Estimates, from a fitted model

For each compound: ML-estimated indentation hardness [HV]; ML-estimated volume per atom [Å³]
MnCo4 = 233 11.67
Co0.88Pd0.02Ni1.99Bi = 298 14.42
CMo = 2350 10.25
VCoNiPt = 360 12.30
NaN10 = 92 13.78
Tm2NiGe2 = 557 18.94
CaSi2Pt2 = 671 17.10
CeNiPd = 457 17.61
ErMnGa4 = 400 17.31
Hf0.68Ta0.32 = 290 20.9
GdAl1.2Si0.8 = 460 20.2
Cu0.48Pd1.52 = 146 14.09
SrCu2SnS2Se2 = 246 23.5
Al0.1B0.9P = 2301 12.64
H6N5 = 72 8.67
Ho3Nb4Co11O27 = 862 11.20